ML estimates for known or invented materials (not first-principles results).

WO(PbO4) (Pnma)
functional: ML-r2SCAN+U
bulk modulus −V(∂P/∂V): 58 GPa

ScSe4P2 (P42/mnm)
functional: ML-r2SCAN
bulk modulus −V(∂P/∂V): 28 GPa

Mg<sub>2</sub>CoB<sub>6</sub> (#55)
functional: ML-r2SCAN
bulk modulus −V(∂P/∂V): 186 GPa

BaAu5Ga3 (Cmcm)
functional: ML-r2SCAN
bulk modulus −V(∂P/∂V): 85 GPa

Cu<sub>3</sub>TaTe<sub>3</sub>S (#160)
functional: ML-r2SCAN+rVV10
bulk modulus −V(∂P/∂V): 40 GPa

AsRhS<sub>2</sub> (#2)
functional: ML-r2SCAN
bulk modulus −V(∂P/∂V): 57 GPa

La<sub>2</sub>CuIn (#225)
functional: ML-r2SCAN
bulk modulus −V(∂P/∂V): 52 GPa

PrSn<sub>6</sub>Ga<sub>4</sub> (#187)
functional: ML-r2SCAN
bulk modulus −V(∂P/∂V): 55 GPa

Mn<sub>2</sub>ScHfS<sub>6</sub> (#146)
functional: ML-r2SCAN
bulk modulus −V(∂P/∂V): 85 GPa

La4AgSe3 (Cmmm)
functional: ML-r2SCAN
bulk modulus −V(∂P/∂V): 66 GPa

La2PdCo4Ge2 (I4/mmm)
functional: ML-r2SCAN
bulk modulus −V(∂P/∂V): 93 GPa

Sr<sub>8</sub>V<sub>6</sub>O<sub>19</sub> (#5)
functional: ML-r2SCAN+U
bulk modulus −V(∂P/∂V): 144 GPa